Q: What does ML-r2SCAN give for Ni3AgAu4 (R-3m)?
A: The interband imaginary permittivity ε″ at 2 eV is 15.7.

Q: What does ML-r2SCAN give for Ru$_6$Si (#166)?
A: The interband imaginary permittivity ε″ at 2 eV is 43.0.

Q: What does ML-r2SCAN give for H$_6$HfSc$_2$SiZr$_2$ (#29)?
A: The interband imaginary permittivity ε″ at 2 eV is 15.8.

Task: estimate the ML-r2SCAN result for AlNbPd$_2$Pt$_5$Zr$_2$ (#63).
Answer: interband imaginary permittivity ε″ at 2 eV 24.4